Estimates for ideal, clean interfaces

Pnma GeSe(001) on top of Fm3̄m PbTe(110) | ML-r2SCAN+rVV10 | ideal work of separation (W_sep): 0.38 J/m^2
Fm3̄m Rh₂P(110) on top of F4̄3m ZnS(100) | ML-r2SCAN+rVV10 (remark: this method failed a lab check: work of separation) | ideal work of separation (W_sep): 1.44 J/m^2
P6₃mc CdSe(112̄0) on top of I4₁/a CaWO₄(001) | ML-r2SCAN+rVV10 | ideal work of separation (W_sep): 0.54 J/m^2
R3m Sb₂TeSe₂(0001) on top of I4̄2d AgInS₂(110) | ML-r2SCAN+rVV10 | ideal work of separation (W_sep): 0.27 J/m^2
Os(0001) in contact with WO₃(1̄01) | ML-r2SCAN+rVV10 (remark: this method failed a lab check: a work of adhesion's change between two substrates) | separation work: 0.92 J/m^2
I4/mmm NbPd₃(101) on top of P4̄2₁m BaSe₃(100) | ML-r2SCAN+rVV10 (remark: this method failed a lab check: work of separation) | ideal work of separation (W_sep): 3.4 J/m^2
P6̄m2 WC(101̄0) on top of P4/mmm CoPt(001) | ML-r2SCAN+rVV10 | ideal work of separation (W_sep): 5.02 J/m^2
CuZn(110) in contact with CaO(001) | ML-r2SCAN+rVV10 (remark: this method failed a lab check: a work of adhesion's change between two substrates) | separation work: 0.87 J/m^2
P4/mmm CoPt(101) on top of Pnma GeS(100) | ML-r2SCAN+rVV10 (remark: this method failed a lab check: work of separation) | ideal work of separation (W_sep): 1.23 J/m^2
Pnma SrRuO3(010) on Pm-3m Fe4N(110) | ML-r2SCAN+rVV10 | ideal work of separation (W_sep): 4.18 J/m^2
P6₃/mmc Hf(101̄0) on top of Pm3̄m SmRh(110) | ML-r2SCAN+rVV10 | ideal work of separation (W_sep): 3.4 J/m^2
P63/mcm Hf5Si3(10-10) on Fd-3m Ge(110) | ML-r2SCAN+rVV10 (remark: this method failed a lab check: work of separation) | ideal work of separation (W_sep): 3.16 J/m^2
Fm3̄m ScS(100) on top of Pm3̄m HoTl(110) | ML-r2SCAN+rVV10 | ideal work of separation (W_sep): 1.32 J/m^2
P6₃/mmc GaS(0001) on top of R3̄ La₄Ti₃O₁₂(011̄2) | ML-r2SCAN+rVV10 | ideal work of separation (W_sep): 0.36 J/m^2
Zr(0001) in contact with AlF₃(011̄2) | ML-r2SCAN+rVV10 (remark: this method failed a lab check: a work of adhesion's change between two substrates) | separation work: 1.17 J/m^2
F4̄3m SiC(110) on top of Pnma MoO₃(100) | ML-r2SCAN+rVV10 | ideal work of separation (W_sep): 1.72 J/m^2
I4/mcm Mo₂B(211) on top of Pm3̄m HfIr₃(100) | ML-r2SCAN+rVV10 | ideal work of separation (W_sep): 5.7 J/m^2
I4₁/amd YSi₂(103) on top of I4/mmm La₂BiO₂(101) | ML-r2SCAN+rVV10 | ideal work of separation (W_sep): 1.05 J/m^2
Pm3̄m RuAl(110) on top of R3̄c Al₂O₃(011̄2) | ML-r2SCAN+rVV10 (remark: this method failed a lab check: work of separation) | ideal work of separation (W_sep): 1.55 J/m^2
I4/mcm W₅Si₃(110) on top of I4/mmm HfH₂(101) | ML-r2SCAN+rVV10 | ideal work of separation (W_sep): 3.3 J/m^2
I41/amd CaCrO4(100) on P-3m1 SnS2(0001) | ML-r2SCAN+rVV10 | ideal work of separation (W_sep): 0.27 J/m^2
Pnma Pd₃B(001) on top of R3̄m NaHF₂(112̄0) | ML-r2SCAN+rVV10 (remark: this method failed a lab check: work of separation) | ideal work of separation (W_sep): 0.56 J/m^2
Pbam Y4C5(010) on F-43m TbNiSb(110) | ML-r2SCAN+rVV10 (remark: this method failed a lab check: work of separation) | ideal work of separation (W_sep): 2.33 J/m^2
Fm3̄m LaMg₃(110) on top of Pnma LaCrO₃(001) | ML-r2SCAN+rVV10 (remark: this method failed a lab check: work of separation) | ideal work of separation (W_sep): 2.15 J/m^2